Machine-learning estimates for possibly hypothetical materials.

ML-r²SCAN run on Y5Pd2Al4 (space group Pbam) finished: G = 41.2 GPa
ML-r2SCAN+rVV10 run on CoB12S11O54 (space group P1) finished: G = 35.2 GPa
ML-r2SCAN+rVV10 run on DyPaO4 (space group P4/mmm) finished: G = 98 GPa
ML-r²SCAN run on Ba2TaNbS7 (space group Fd-3m) finished: G = 29.4 GPa
ML-PBEsol run on Si2OS (space group Pm) finished: G = 22.9 GPa
ML-r²SCAN run on La6Ti5Zn17InIr15 (space group I4/mmm) finished: G = 56 GPa
ML-r²SCAN run on ThReB4 (space group Cmmm) finished: G = 193 GPa
ML-r²SCAN run on Nb3Co8Zn (space group R3m) finished: G = 68 GPa
ML-r²SCAN run on Nb12VGa3O37 (space group P-4) finished: G = 70 GPa
ML-r2SCAN+U run on Ba3SrGa2Ag2O10 (space group Cc) finished: G = 32.4 GPa
ML-r²SCAN run on Pm2EuTm3 (space group R-3c) finished: G = 23.2 GPa
ML-r²SCAN run on Y3Sc3Ga4AgPt (space group R-3m) finished: G = 39.9 GPa
ML-PBEsol run on Tb6CoTe2 (space group P-62m) finished: G = 31.4 GPa
ML-r2SCAN+rVV10 run on C14H8FCuN5O4 (space group Cc) finished: G = 7.6 GPa
ML-r²SCAN run on Ba3Sr5Si3Ge (space group F-43m) finished: G = 16.4 GPa
ML-r²SCAN run on ThFeGe2 (space group Cmcm) finished: G = 56 GPa